Calculated results with some random noise added

approximate r2SCAN meta-GGA predicts that titanium hopping between interstitial positions in bulk 2H-WS2 (P63/mmc) (1+ charge state, unpaired electrons: 3) has a migration barrier (within the (0 0 1) plane) of 1.1 eV.

approximate HSE06 hybrid DFT predicts that palladium on a lattice site in Si has a transition level above valence band (+1/0) of 0.08 eV.

approximate HSE06 hybrid DFT predicts that the complex formed by a nitrogen atom occupying an oxygen lattice site and a scandium atom occupying a hafnium lattice site in HfZrO4 (Pc) (ordered alloy phase) has a binding energy (positive if they attract) (between neutral defects) of 1.51 eV.

approximate HSE06 hybrid DFT gives the complex formed by a nitrogen atom occupying an oxygen lattice site and an yttrium atom occupying a tin lattice site in alpha-SnO (remark: N_O–Y_Sn(0) has rearranged away from the named sites) a binding energy (positive if they attract) (between neutral defects) of 0.31 eV.

approximate HSE06 hybrid DFT gives the complex formed by an aluminum atom occupying a silicon lattice site and a magnesium atom occupying a silicon lattice site in β-Si3N4 (P63/m) a binding energy (positive if they attract) (Al_Si(-1) + Mg_Si(-1) → Al_Si–Mg_Si(-2)) of 0 eV.

approximate HSE06 hybrid DFT gives the complex formed by a calcium atom occupying a gallium lattice site and beryllium in an interstitial position in GaN a binding energy (positive if they attract) (Fermi level at the conduction band's bottom) of 1.57 eV.

approximate HSE06 hybrid DFT gives the complex formed by a hafnium atom occupying an aluminum lattice site and a nitrogen atom occupying an oxygen lattice site in rhombohedral LaAlO3 a transition level above valence band (+2/0) of 1.32 eV.

approximate r2SCAN meta-GGA gives migration of the Ga_Al–V_Al pair in AlN (3- charge state) a migration barrier (within the (0 0 1) plane) of 2.27 eV.